These calculated values have been blurred a little, so none is exact

We ran approximate hybrid DFT (HSE06) on a La–Mg defect pair (LaAl–MgAl) in alpha-Al2O3 (remark: the host may rearrange around La_Al–Mg_Al(+1)) and found that its charge-state transition level (+2/+1) referenced to the VBM is 0.67 eV.